Machine-learning estimates, not calculations

* baddeleyite-type HfO<sub>2</sub>, complex formed by a tungsten-for-hafnium substitution and a phosphorus-for-oxygen substitution: ML-HSE06 complex binding energy (P<sub>O</sub><sup>1-</sup> + W<sub>Hf</sub><sup>0</sup> ⇌ (P<sub>O</sub>-W<sub>Hf</sub>)<sup>1-</sup>, positive = bound) 0.78 eV